Output of a DFT surrogate for materials that may not exist.

[ML-r2SCAN meta-GGA] Eu3Ru2TaO9 in #194: AU = 0.227
[ML-r2SCAN meta-GGA] Mn3PtN in #221: AU = 0.064
[ML-r²SCAN+rVV10] La18Al2Pb4N3O3 in #225: AU = 0.046
[ML-r2SCAN meta-GGA] Ta3AlGe in P-6m2: AU = 0.38
[ML-r2SCAN meta-GGA] Cd3CuTaO6 in #167: AU = 1.18
[ML-r2SCAN meta-GGA] CaBi2O4 in #164: AU = 4.2
[ML-r2SCAN meta-GGA] SrGa2P2 in #166: AU = 0.38
[ML-r2SCAN meta-GGA] Pt5Si in #189: AU = 2.05